Properties predicted by machine learning for known or invented materials (not calculations)

With ML-r2SCAN+U+rVV10 shifted to the HSE06 gap, we obtain for Rh₂Ti₃Cl₁₈ in I4₁22 a refractive index at 589 nm (E ⊥ c) of 2.2.
With ML-r2SCAN shifted to the HSE06 gap, we obtain for Zn₃GaN₃ in P4̄ a refractive index at 589 nm (E ⊥ c) of 2.7.
With ML-r2SCAN shifted to the HSE06 gap with spin–orbit coupling, we obtain for SrBiSe₂F in P4/nmm a refractive index at 589 nm (E ⊥ c) of 2.9.
Calculations on BiCuO3 in R3 with ML-r2SCAN shifted to the HSE06 gap yield a refractive index at 589 nm (E ⊥ c) of 4.0.
Calculations on MnZn₄Te₅ in R3̄m with ML-r2SCAN shifted to the HSE06 gap yield a refractive index at 589 nm (E ⊥ c) of 3.3.
With ML-r2SCAN shifted to the HSE06 gap, we obtain for AlCrNbO₆ in P4₂nm a refractive index at 589 nm (E ⊥ c) of 3.0.
With ML-r2SCAN shifted to the HSE06 gap, we obtain for Na₂NiC₂ in P3̄m1 a refractive index at 589 nm (E ⊥ c) of 2.7.
Calculations on NbZrInO6 in P42nm with ML-r2SCAN+U shifted to the HSE06 gap yield a refractive index at 589 nm (E ⊥ c) of 2.2.
With ML-r2SCAN+rVV10 shifted to the HSE06 gap, we obtain for NaNdSe2 in R-3m a refractive index at 589 nm (E ⊥ c) of 2.6.
With ML-r2SCAN shifted to the HSE06 gap with spin–orbit coupling, we obtain for BaBiS₂F in P4/nmm a refractive index at 589 nm (E ⊥ c) of 3.4.
With ML-r2SCAN+rVV10 shifted to the HSE06 gap, we obtain for LiAgUCl₆ in P3̄1c a refractive index at 589 nm (E ⊥ c) of 1.9.
Calculations on FrAlF₄ in P4/mmm with ML-r2SCAN shifted to the HSE06 gap yield a refractive index at 589 nm (E ⊥ c) of 1.5.
With ML-r2SCAN+rVV10 shifted to the HSE06 gap, we obtain for CrHIBr in R3m a refractive index at 589 nm (E ⊥ c) of 2.7.
With ML-r2SCAN+U shifted to the HSE06 gap, we obtain for SrNi₂RuS₆ in R3 a refractive index at 589 nm (E ⊥ c) of 3.5.
With ML-r2SCAN+rVV10 shifted to the HSE06 gap, we obtain for Cs₃CoCl₅ in I4/mcm a refractive index at 589 nm (E ⊥ c) of 1.7.
Calculations on Rb₂KHg₂Cl₇ in I4/mmm with ML-r2SCAN+rVV10 shifted to the HSE06 gap yield a refractive index at 589 nm (E ⊥ c) of 1.9.
Calculations on K₃Cd₂Cl₇ in I4/mmm with ML-r2SCAN+rVV10 shifted to the HSE06 gap yield a refractive index at 589 nm (E ⊥ c) of 1.7.
Calculations on Cs5AgO2Se in P4/mmm with ML-r2SCAN+rVV10 shifted to the HSE06 gap yield a refractive index at 589 nm (E ⊥ c) of 1.9.
With ML-r2SCAN shifted to the HSE06 gap, we obtain for NaBiCu₂Cl₈ in I422 a refractive index at 589 nm (E ⊥ c) of 2.1.
Calculations on RbK₂Ag₃As₂ in R3̄m with ML-r2SCAN+rVV10 shifted to the HSE06 gap yield a refractive index at 589 nm (E ⊥ c) of 3.7.
Calculations on NaCoCuF₆ in I4̄ with ML-r2SCAN+U shifted to the HSE06 gap yield a refractive index at 589 nm (E ⊥ c) of 1.6.
Calculations on Fr₂MoBr₂Cl₄ in I4/mmm with ML-r2SCAN+U+rVV10 shifted to the HSE06 gap yield a refractive index at 589 nm (E ⊥ c) of 2.0.
Calculations on Na₄Tl₃Sb₂Br₁₂Cl in P3̄m1 with ML-r2SCAN+rVV10 shifted to the HSE06 gap yield a refractive index at 589 nm (E ⊥ c) of 2.2.
Calculations on YGa(BO₃)₂ in R3̄ with ML-r2SCAN shifted to the HSE06 gap yield a refractive index at 589 nm (E ⊥ c) of 1.8.